Estimated by a model fitted to DFT

When the CsCl-type LiTl(110)/tetragonal Fe2B(101) interface is calculated with ML-r2SCAN+rVV10, the ideal work of separation is 2.06 J/m^2. When the rock-salt PaN(111)/trigonal Ag2F(01-11) interface is calculated with ML-r2SCAN+rVV10, the ideal work of separation is 3.61 J/m^2. We ran ML-r2SCAN+rVV10 on the fcc Rh(100)/orthorhombic BaB2Se6(001) interface (remark: this method failed a lab check: work of separation) and found that its ideal work of separation is 2 J/m^2. When the NiAs-type RhTe(10-10)/cubic Fe3O4(110) interface is calculated with ML-r2SCAN+rVV10, the ideal work of separation is 1.88 J/m^2. When the cubic CoSi2(110)/hexagonal TaB2(10-12) interface is calculated with ML-r2SCAN+rVV10, the ideal work of separation is 3.55 J/m^2. When the TaN(10-10) [P-62m]/cubic Ba3SnO(111) interface is calculated with ML-r2SCAN+rVV10, the ideal work of separation is 2.29 J/m^2. When the NaCl-type ThGe(100)/chalcopyrite MgGeAs2(001) interface is calculated with ML-r2SCAN+rVV10 (remark: this method failed a lab check: work of separation), the ideal work of separation is 1.67 J/m^2. We ran ML-r2SCAN+rVV10 on the cubic NiMnSb(110)/cubic Cs2PtCl6(110) interface (remark: this method failed a lab check: work of separation) and found that its ideal work of separation is 0.91 J/m^2. When the hexagonal CdSe(10-10)/trigonal Ge2Sb2Te5(0001) interface is calculated with ML-r2SCAN+rVV10, the ideal work of separation is 0.33 J/m^2. When the fcc Rh(110)/tetragonal InGaSb2(100) [zincblende (110)] interface is calculated with ML-r2SCAN+rVV10 (remark: this method failed a lab check: work of separation), the ideal work of separation is 3.3 J/m^2. When the trigonal HfTe2(0001)/cubic YIr2(111) interface is calculated with ML-r2SCAN+rVV10, the ideal work of separation is 1.71 J/m^2. When the tetragonal WSi2(110)/cubic HoTl(100) interface is calculated with ML-r2SCAN+rVV10, the ideal work of separation is 3.24 J/m^2. When P-4m2 InGaSb2(001) [zincblende (100)] on Fm-3m RbH(100) is calculated with ML-r2SCAN+rVV10, the ideal work of separation is 0.55 J/m^2. We ran ML-r2SCAN+rVV10 on the rock-salt InTe(100)/spinel ZnAl2S4(100) interface (remark: this method failed a lab check: work of separation) and found that its ideal work of separation is 0.27 J/m^2. When the orthorhombic BiTi8O7(010)/hexagonal BaAg5(10-10) interface is calculated with ML-r2SCAN+rVV10, the ideal work of separation is 1.39 J/m^2. When the pyrite-type PdAs2(100)/rhombohedral ZnTiO3(0001) interface is calculated with ML-r2SCAN+rVV10 (remark: this method failed a lab check: work of separation), the ideal work of separation is 0.68 J/m^2. We ran ML-r2SCAN+rVV10 on the tetragonal NbPd3(112)/pyroxene-type BiGaO3(010) interface (remark: this method failed a lab check: work of separation) and found that its ideal work of separation is 1.49 J/m^2. We ran ML-r2SCAN+rVV10 on the rhombohedral Ni3Se2(01-12)/orthorhombic BaPbO3(121) interface (remark: this method failed a lab check: work of separation) and found that its ideal work of separation is 1.08 J/m^2. We ran ML-r2SCAN+rVV10 on the rhombohedral Pt3Te4(0001)/tetragonal PtS(101) interface (remark: this method failed a lab check: work of separation) and found that its ideal work of separation is 0.73 J/m^2. We ran ML-r2SCAN+rVV10 on the CrB-type NiB(010)/monoclinic Ga4GeO8(001) interface (remark: this method failed a lab check: work of separation) and found that its ideal work of separation is 1.38 J/m^2. When the hexagonal Nb3Se4(10-10)/hexagonal Zr5Si3(10-10) interface is calculated with ML-r2SCAN+rVV10, the ideal work of separation is 2.29 J/m^2. When the tetragonal ZrO2(001)/spinel ZnAl2S4(100) interface is calculated with ML-r2SCAN+rVV10, the ideal work of separation is 0.76 J/m^2. We ran ML-r2SCAN+rVV10 on the bcc Nb(100)/rhombohedral FeBO3(10-14) interface (remark: this method failed a lab check: work of separation) and found that its ideal work of separation is 2.53 J/m^2. When the L12 HfIr3(100)/orthorhombic Cr3C2(001) interface is calculated with ML-r2SCAN+rVV10, the ideal work of separation is 6.36 J/m^2. When the tetragonal ZrAl3(001)/orthorhombic NiSi(111) interface is calculated with ML-r2SCAN+rVV10, the ideal work of separation is 3.58 J/m^2. We ran ML-r2SCAN+rVV10 on the body-centered tetragonal In(101)/cubic GaSb(111)A interface (remark: this method failed a lab check: work of separation) and found that its ideal work of separation is 1.02 J/m^2. We ran ML-r2SCAN+rVV10 on the zinc-blende BeTe(110)/cubic SrTiO3(100) interface and found that its ideal work of separation is 0.73 J/m^2. We ran ML-r2SCAN+rVV10 on the fcc Cu(111)/rhombohedral TlBiS2(10-11) interface (remark: this method failed a lab check: work of separation) and found that its ideal work of separation is 1.29 J/m^2. When the L12 VRh3(111)/orthorhombic GeS(100) interface is calculated with ML-r2SCAN+rVV10 (remark: this method failed a lab check: work of separation), the ideal work of separation is 1.84 J/m^2. We ran ML-r2SCAN+rVV10 on an AgMg(110) coating on Ta-terminated tungsten carbide-type TaN(10−12) (remark: this method has passed no lab check, and failed one on pairs that react) and found that its ideal work of separation is 2.61 J/m^2. When I4/mcm W2B(001) on Fdd2 Y3Ge5(011) is calculated with ML-r2SCAN+rVV10, the ideal work of separation is 4.17 J/m^2. We ran ML-r2SCAN+rVV10 on the marcasite-type NiSb2(010)/HfO2(011) [Pbca] interface (remark: this method failed a lab check: work of separation) and found that its ideal work of separation is 0.7 J/m^2.